# ML estimates for known or invented materials (not first-principles results)

Within ML-r2SCAN+rVV10, SMgTe₂ (No. 122) (at 300 K) is found to have a median phonon lifetime (heat-carrying modes) of 11 ps. Within ML-DFT-r2SCAN, CuAlW2O8 (P2/c) (at 300 K) is found to have a median phonon lifetime (heat-carrying modes) of 7 ps.